Properties predicted by machine learning for known or invented materials:

film of Ni2B on O-terminated diamond(110) by ML-r²SCAN with HSE06 band edges (remark: this method failed a lab check) => Schottky barrier to the conduction band 3.22 eV
film of Ni2In3 on GaSb(110) by ML-r²SCAN with HSE06 band edges (remark: this method failed a lab check) => Schottky barrier to the conduction band 0.40 eV
film of Sn4As3 on c-BN(001) by ML-r²SCAN with HSE06 band edges (remark: this method failed a lab check) => Schottky barrier to the conduction band 3.25 eV
film of TaC on SiGe(001) by ML-r²SCAN with HSE06 band edges (remark: this method failed a lab check) => Schottky barrier to the conduction band 0.66 eV
film of Nb3Au2 on AlN(0001) by ML-r²SCAN with HSE06 band edges (remark: this method failed a lab check) => Schottky barrier to the conduction band 2.51 eV
Zr3Ga2 on Si(111), with segregated W by ML-r²SCAN with HSE06 band edges (remark: this method failed a lab check) => Schottky barrier to the conduction band 0.29 eV
film of NbNi3 on GaN(000-1) by ML-r²SCAN with HSE06 band edges (remark: this method failed a lab check) => Schottky barrier to the conduction band 1.03 eV
film of YRh on Si(001) by ML-r²SCAN with HSE06 band edges (remark: this method failed a lab check) => Schottky barrier to the conduction band 0.25 eV
film of TaNi2 on AlP(001) by ML-r²SCAN with HSE06 band edges (remark: this method failed a lab check) => Schottky barrier to the conduction band 0.75 eV
film of YPt3 on diamond(001) by ML-r²SCAN with HSE06 band edges (remark: this method failed a lab check) => Schottky barrier to the conduction band 4.40 eV
film of ErAs on Cd2SeTe(110) by ML-r²SCAN with HSE06 band edges (remark: this method failed a lab check; 4f levels left out) => Schottky barrier to the conduction band -0.09 eV
film of ZrIr3 on c-BN(110) by ML-r²SCAN with HSE06 band edges (remark: this method failed a lab check) => Schottky barrier to the conduction band 3.03 eV
film of EuSi2 on Si(110), with Mg segregation by ML-r²SCAN with HSE06 band edges (remark: this method failed a lab check) => Schottky barrier to the conduction band 0.54 eV
NbRh on Si(110), with segregated F by ML-r²SCAN with HSE06 band edges (remark: this method failed a lab check) => Schottky barrier to the conduction band 0.53 eV
film of La5Si3 on ZnO(0001) by ML-r²SCAN with HSE06 band edges (remark: this method failed a lab check) => Schottky barrier to the conduction band -0.50 eV
film of FeCo2Si on AlGaN2(0001) by ML-r²SCAN with HSE06 band edges (remark: this method failed a lab check) => Schottky barrier to the conduction band 1.93 eV
NbRh3 on Si(001), with segregated C by ML-r²SCAN with HSE06 band edges (remark: this method failed a lab check) => Schottky barrier to the conduction band 0.64 eV
film of ScAg on AlAs(110) by ML-r²SCAN with HSE06 band edges (remark: this method failed a lab check) => Schottky barrier to the conduction band 0.56 eV
film of ZrGe on GaN(000-1) by ML-r²SCAN with HSE06 band edges (remark: this method failed a lab check) => Schottky barrier to the conduction band 0.50 eV
film of NiZn on SiGe(001) by ML-r²SCAN with HSE06 band edges (remark: this method failed a lab check) => Schottky barrier to the conduction band 0.64 eV
film of HfSn on Ge(110) by ML-r²SCAN with HSE06 band edges (remark: this method failed a lab check) => Schottky barrier to the conduction band 0.49 eV
TiNi2Ga on Si(110) by ML-r²SCAN with HSE06 band edges (remark: this method failed a lab check) => Schottky barrier to the conduction band 0.39 eV
film of TiPt3 on CdZnTe2(001) by ML-r²SCAN with HSE06 band edges (remark: this method failed a lab check) => Schottky barrier to the conduction band 0.88 eV
Ti2Pd on β-Ga2O3(010) by ML-r²SCAN with HSE06 band edges (remark: this method failed a lab check) => Schottky barrier to the conduction band 0.09 eV
film of RhSb on AlAs(001) by ML-r²SCAN with HSE06 band edges (remark: this method failed a lab check) => Schottky barrier to the conduction band 0.99 eV
Pd3P on GaN(0001) by ML-r²SCAN with HSE06 band edges (remark: this method failed a lab check) => Schottky barrier to the conduction band 1.16 eV
film of VIr on AlGaN2(0001) by ML-r²SCAN with HSE06 band edges (remark: this method failed a lab check) => Schottky barrier to the conduction band 1.99 eV
HfNi2Ga on ZnS(001) by ML-r²SCAN with HSE06 band edges (remark: this method failed a lab check) => Schottky barrier to the conduction band 1.05 eV
film of ZrCr2 on Si(110) by ML-r²SCAN with HSE06 band edges (remark: this method failed a lab check) => Schottky barrier to the conduction band 0.37 eV
Ta3B4 on CdTe(110) by ML-r²SCAN with HSE06 band edges (remark: this method failed a lab check) => Schottky barrier to the conduction band -0.05 eV
film of Rh2Sn on α-Ga2O3(0001) by ML-r²SCAN with HSE06 band edges (remark: this method failed a lab check) => Schottky barrier to the conduction band 1.62 eV
film of TiCo3 on Si(111) by ML-r²SCAN with HSE06 band edges (remark: this method failed a lab check) => Schottky barrier to the conduction band 0.49 eV